Output of a DFT surrogate (not simulated directly):

Within ML-r2SCAN+rVV10, a (112̄0)-oriented surface of Au₃₁InS₁₆ [R3̄m] is found to have an ionization energy of 5.76 eV.
The (010) surface of LiHgGaS3 [Cm] was studied in ML-r2SCAN, where its ionization energy equals 6.35 eV.
A (102̄)-oriented surface of SnAs₄O₁₂ [P1̄] was studied in ML-r2SCAN+rVV10, where its ionization energy equals 8.38 eV.
A (110)-oriented surface of Na₂Ho₂Lu₃O₃F₁₁ [P2₁/c] was studied in ML-r2SCAN (remark: 4f levels left out), where its ionization energy equals 6.33 eV.
Within ML-r2SCAN+rVV10, the (10-17) surface of Nd2SnI2 [R-3m] (remark: 4f levels left out) is found to have an ionization energy of 4.25 eV.
A (310)-oriented surface of Ca₃SiO₅ [I4/m] was studied in ML-r2SCAN+rVV10, where its ionization energy equals 4.43 eV.
A (001)-oriented surface of Ca₂Sr₂Hf₃O₈Te₂ [I4/mmm] was studied in ML-r2SCAN, where its ionization energy equals 6.09 eV.
Within ML-r2SCAN, the (010) surface of TlFeP3O9 [P1] is found to have an ionization energy of 4.72 eV.
Within ML-r2SCAN, a (201)-oriented surface of TaNbRu₂Sb₂ [Pm] is found to have an ionization energy of 4.20 eV.
Within ML-r2SCAN, the (010) surface of C15H16N4O [P-1] is found to have an ionization energy of 5.13 eV.
Within ML-r2SCAN, a (101̄1)-oriented surface of KAl(TeO₄)₂ [P3̄m1] is found to have an ionization energy of 6.85 eV.
Within ML-r2SCAN, a (110)-oriented surface of ZnSiAs₂ [I4̄2d] is found to have an ionization energy of 5.37 eV.
Within ML-r2SCAN, a (101)-oriented surface of ZnSiAsP [I2₁2₁2₁] is found to have an ionization energy of 5.10 eV.
A (302̄)-oriented surface of Ca₂SiO₄ [C2/c] was studied in ML-r2SCAN, where its ionization energy equals 5.34 eV.
Within ML-r2SCAN+rVV10, the (110) surface of Rb2Ru·5H2O [Cmcm] is found to have an ionization energy of 3.32 eV.
Within ML-r2SCAN, a (101̄4)-oriented surface of Pb₄Eu₃BiO₁₄ [R3̄m] is found to have an ionization energy of 5.77 eV.